melt-quenched amorphous Ga₀.₀₇Ge₀.₃₈Si₀.₀₅Te₀.₃₇Se₀.₁₃ by ML-r²SCAN+D3 (remark: a learned potential made the glass) -> ΔE_form -0.04 eV per atom
tetragonal Bi₂OS₂(001)/PbFCl-type NdSF(001) heterojunction by ML-r²SCAN+rVV10 with HSE06 band edges (remark: 4f levels left out) -> valence band offset Ev(film) − Ev(substrate) 0.93 eV